| crystal | theory | remark | predicted Tauc gap [eV] |
|---|---|---|---|
| As–Sb–Se–S glass (9 at.% As, 16 at.% Sb, 65 at.% Se and 10 at.% S) | ML-r²SCAN with HSE06's shift | a learned potential made the glass; this method failed a lab check | 1.4 |
| Sb–P–Te–Se glass (25 at.% Sb, 18 at.% P, 15 at.% Te and 42 at.% Se) | ML-r²SCAN with HSE06's shift | a learned potential made the glass; this method failed a lab check | 1.1 |
| In–Si–Se glass (14 at.% In, 19 at.% Si and 67 at.% Se) | ML-r²SCAN with HSE06's shift | a learned potential made the glass; this method failed a lab check | 1.9 |
| Ge–As–Se–S glass (30 at.% Ge, 26 at.% As, 15 at.% Se and 29 at.% S) | ML-r²SCAN with HSE06's shift | a learned potential made the glass; this method failed a lab check | 1.3 |
| WTaAlOx glass (W:Ta:Al = 39:37:24) | ML-r²SCAN with HSE06's shift | a learned potential made the glass; this method failed a lab check | 4.3 |
| AlHfSiOx glass (Al:Hf:Si = 40:33:27) | ML-r²SCAN with HSE06's shift | a learned potential made the glass; this method failed a lab check | 6.0 |
| Si–As–Se glass (14 at.% Si, 34 at.% As and 52 at.% Se) | ML-r²SCAN with HSE06's shift | a learned potential made the glass; this method failed a lab check | 1.7 |
| amorphous Pd80Sr20 oxide | ML-r²SCAN with HSE06's shift | a learned potential made the glass; this method failed a lab check | 3.2 |
| InSnAlOx glass (In:Sn:Al = 50:34:16) | ML-r²SCAN with HSE06's shift | a learned potential made the glass; this method failed a lab check | 2.4 |
| SiPBOx glass (Si:P:B = 48:29:23) | ML-r²SCAN with HSE06's shift | a learned potential made the glass; this method failed a lab check | 7.8 |
| AlSiCaZrOx glass (Al:Si:Ca:Zr = 49:20:17:14) | ML-r²SCAN with HSE06's shift | a learned potential made the glass; this method failed a lab check | 5.8 |
| amorphous As51Te30Se19 | ML-r²SCAN with HSE06's shift | a learned potential made the glass; this method failed a lab check | 0.9 |